Within ML-r2SCAN+rVV10 with HSE06 band edges, 1L-WSSe (S side down) on a Zn(0001) electrode (remark: this method failed a lab check) is found to have an electron Schottky barrier of 0.37 eV.

Within ML-r2SCAN+rVV10 with HSE06 band edges, 1L-HfSe₂ on a Pd(111) electrode (remark: this method failed a lab check) is found to have an electron Schottky barrier of 0.40 eV.